Estimates, from a fitted model

For each compound: ML-estimated hardness [GPa]; ML-estimated coefficient of thermal expansion [10⁻⁶/K]
TaSPd, 4.7 10.6
Re0.75I0.25Ni2, 5.1 10.0
Al8.73Fe21.27Ni40Co20.4Cu9.6, 2.5 12.5
GdSn1.66Ge0.34, 2.3 14.8
Ta3GeN, 11 7.2
CaPb0.95Sn0.05, 1.0 21.1
YSi2B12, 29 4.7
cubic Pd0.44Pt2.56 (space group Fm-3m), 0.72 9.2
tetragonal Zr1.92Ta0.08Si (space group I4/mcm), 12 8.8
Ti5.108Ge2.165Al0.6979N0.0291, 10 11.0
W1.25Ti0.75C, 13 6.3
Cu2Cs2As2Se5, 1.1 24.8
Tl2SnIn2S6, 1.0 13.0
VTiTaNbCoC5, 20 7.7
Fe0.98Ni0.02P, 7.9 11.7
Ba0.1Pr0.9MnO3, 11 10.4
AlGeW, 7.4 9.0
FeLuB4, 21 7.8
cubic IrEr4Sb (space group F-43m), 4.3 11.2
W3V7GdO25, 6.6 4.4
HfAl1.29Zn1.71, 4.2 12.7
Pd4Ir2Er2P, 5.8 10.5
Nb10Ba, 2.8 8.3
VTe4Pt, 1.7 13.8
CdNa2SiSe4, 1.4 20.0
Zn0.76Fe0.24Cu2GeSe4, 2.8 9.2
Li7PS6, 2.1 23.5
Ti0.95V0.05C, 31 8.3
GaAl2, 2.3 20.9
Cd6MgKP5, 2.5 16.5
Sn5Pt3Gd2, 3.8 12.1
TaGdNd2O7, 7.9 8.7